ML-r2SCAN+rVV10 with HSE06 band edges gives a monoclinic lanthanum disilicate (011)/cubic germanium telluride (111) junction a VBO (La<sub>2</sub>Si<sub>2</sub>O<sub>7</sub> relative to GeTe) of -3.28 eV. ML-r2SCAN+rVV10 with HSE06 band edges predicts that a cubic strontium titanate (110)/t-ZrO<sub>2</sub>(101) junction has a VBO (SrTiO<sub>3</sub> relative to ZrO<sub>2</sub>) of 0.39 eV.